R-3m RbTmS2(0001) on I-42d CuInS2(101), fit 3 by ML-r2SCAN+rVV10 with HSE06 band edges (remark: 4f levels left out) -> valence-band edge of RbTmS₂ above that of CuInS₂ 0.9 eV
Fm-3m Mg2Sn(110) on Fd-3m Ge(111), fit 3 by ML-r2SCAN+rVV10 with HSE06 band edges -> valence-band edge of Mg₂Sn above that of Ge 0.1 eV
cubic KCl (100)/cubic MgSe (100) by ML-r2SCAN+rVV10 with HSE06 band edges -> valence-band edge of KCl above that of MgSe -3.1 eV
trigonal ZrSe₂ (0001)/TiO₂ (101) (I4₁/amd) by ML-r2SCAN+rVV10 with HSE06 band edges -> valence-band edge of ZrSe₂ above that of TiO₂ 2.5 eV
tetragonal ZrO₂ (100)/brownmillerite-type Ca₂Al₂O₅ (010) by ML-r2SCAN+rVV10 with HSE06 band edges -> valence-band edge of ZrO₂ above that of Ca₂Al₂O₅ -0.6 eV
monoclinic Cu₂SnS₃ (010)/cubic BP (110) by ML-r2SCAN+rVV10 with HSE06 band edges -> valence-band edge of Cu₂SnS₃ above that of BP 0.1 eV
orthorhombic InGaN₂ (100) [wurtzite (11-20)]/cubic CaO (100) by ML-r2SCAN+rVV10 with HSE06 band edges -> valence-band edge of InGaN₂ above that of CaO 1.6 eV
trigonal MgCl₂ (0001)/trigonal CaMg₂Bi₂ (0001) by ML-r2SCAN+rVV10 with HSE06 band edges -> valence-band edge of MgCl₂ above that of CaMg₂Bi₂ -6.1 eV
Pnnm FeAs2(001) on F-43m GaP(110) by ML-r2SCAN+rVV10 with HSE06 band edges -> valence-band edge of FeAs₂ above that of GaP 0.1 eV
cubic YN (100)/tetragonal HgCdTe₂ (001) [zincblende (100)] by ML-r2SCAN+rVV10 with HSE06 band edges -> valence-band edge of YN above that of HgCdTe₂ -0.1 eV
cubic CrN (100)/orthorhombic Sr₂Sn (001) by ML-r2SCAN+rVV10 with HSE06 band edges -> valence-band edge of CrN above that of Sr₂Sn -1.2 eV
triclinic In₄Sn₃O₁₂ (001)/monoclinic LaTaO₄ (100) by ML-r2SCAN+rVV10 with HSE06 band edges -> valence-band edge of In₄Sn₃O₁₂ above that of LaTaO₄ -0.2 eV
R-3m MgCN2(01-12) on I-42d SiO2(110), fit 2 by ML-r2SCAN+rVV10 with HSE06 band edges -> valence-band edge of MgCN₂ above that of SiO₂ 2.4 eV
Amm2 BaTiO3(100) on P-3m1 Ag2BaS2(0001) by ML-r2SCAN+rVV10 with HSE06 band edges -> valence-band edge of BaTiO₃ above that of Ag₂BaS₂ -1.8 eV
Fm-3m Li3Sb(100) on F-43m BN(110) by ML-r2SCAN+rVV10 with HSE06 band edges -> valence-band edge of Li₃Sb above that of BN 3.9 eV
cubic BaSe (100)/orthorhombic BaZnF₄ (110), lattice match 2 by ML-r2SCAN+rVV10 with HSE06 band edges -> valence-band edge of BaSe above that of BaZnF₄ 3.7 eV